Estimated by a model fitted to DFT

At the surrogate DFT-HSE06 level, Sn on Si's site next to a vacancy of Ge in zinc-blende SiGe [F-43m] (an ordered alloy) shows a binding energy of the complex (EF at the CBM, positive = bound) of 1.24 eV.

At the surrogate DFT-HSE06 level, a defect pair of a rhenium dopant on a zirconium site and a lanthanum dopant on a zirconium site in monoclinic zirconia [P21/c, monoclinic] shows a binding energy of the complex ((La_Zr–Re_Zr)^{+1} from La_Zr^{-1} + Re_Zr^{+2}, positive = bound) of 0.62 eV.

According to surrogate DFT-HSE06, Sc on Hf's site next to Ta on Hf's site in monoclinic HfO2 [P21/c] has a binding energy of the complex ((Sc_Hf–Ta_Hf)^{+1} from Sc_Hf^{0} + Ta_Hf^{+1}, positive = bound) of 0.07 eV.

According to ML-predicted DFT-HSE06, Ge on Y's site next to P on Y's site in cubic Y2O3 [Ia-3] has a binding energy of the complex ((Ge_Y–P_Y)^{-5} from Ge_Y^{-3} + P_Y^{-2}, positive = bound) of 0.06 eV.

At the ML-estimated DFT-HSE06 level, a defect pair of a molybdenum dopant on a tungsten site and a magnesium dopant on a tungsten site in 2H-tungsten diselenide shows a binding energy of the complex (neutral defects, positive = bound) of 0.07 eV.

According to estimated DFT-HSE06, a defect pair of a tantalum dopant on a hafnium site and a potassium dopant on a hafnium site in HfZrO4 (HZO) [Pc, monoclinic] (an ordered alloy) has a binding energy of the complex ((K_Hf–Ta_Hf)^{-3} from K_Hf^{-3} + Ta_Hf^{0}, positive = bound) of 0.18 eV.

At the ML-estimated DFT-HSE06 level, a defect pair of a phosphorus dopant on a nitrogen site and a molybdenum dopant on a gallium site in wurtzite gallium nitride shows a binding energy of the complex ((Mo_Ga–P_N)^{0} from Mo_Ga^{0} + P_N^{0}, positive = bound) of 0.45 eV.

According to surrogate DFT-HSE06, a defect pair of a tantalum dopant on a tin site and a tantalum dopant on a tin site in rutile tin dioxide has a binding energy of the complex (EF at midgap, positive = bound) of -0.21 eV.

According to surrogate DFT-HSE06, a defect pair of a scandium dopant on a boron site and a beryllium dopant on a boron site in h-boron nitride [P63/mmc, hexagonal] has a binding energy of the complex ((Be_B–Sc_B)^{-1} from Be_B^{-1} + Sc_B^{0}, positive = bound) of 0.09 eV.

According to ML-predicted DFT-HSE06, a defect pair of interstitial beryllium and a sulfur dopant on an oxygen site in alpha-quartz silica has a binding energy of the complex ((S_O–Be_i)^{+2} from S_O^{0} + Be_i^{+2}, positive = bound) of 0.11 eV.

According to surrogate DFT-HSE06, a defect pair of interstitial lithium and a substitutional beryllium atom in cubic diamond (carbon) has a binding energy of the complex ((Be_C–Li_i)^{0} from Be_C^{-1} + Li_i^{+1}, positive = bound) of 2.87 eV.

According to ML-DFT-HSE06, a defect pair of interstitial fluorine and a substitutional palladium atom in diamond-cubic germanium [Fd-3m, cubic] has a binding energy of the complex ((Pd_Ge–F_i)^{-2} from Pd_Ge^{-1} + F_i^{-1}, positive = bound) of 0.17 eV.

At the estimated DFT-HSE06 level, a defect pair of interstitial cobalt and interstitial beryllium in ZB gallium arsenide shows a binding energy of the complex (neutral defects, positive = bound) of 0.42 eV.

According to estimated DFT-HSE06, Mg on Zn's site next to Si on In's site in InGaZnO4 [P2/m] (an ordered alloy) has a binding energy of the complex ((Mg_Zn–Si_In)^{+1} from Mg_Zn^{0} + Si_In^{+1}, positive = bound) of 0.08 eV.

According to ML-estimated DFT-HSE06, a defect pair of a substitutional chlorine atom and a substitutional boron atom in diamond cubic silicon [Fd-3m, cubic] has a binding energy of the complex ((B_Si–Cl_Si)^{0} from B_Si^{-1} + Cl_Si^{+1}, positive = bound) of 0.78 eV.

According to ML-estimated DFT-HSE06, a defect pair of interstitial chromium and a selenium dopant on a phosphorus site in cubic indium phosphide [F-43m, cubic] has a binding energy of the complex ((Se_P–Cr_i)^{+3} from Se_P^{+1} + Cr_i^{+2}, positive = bound) of -0.73 eV.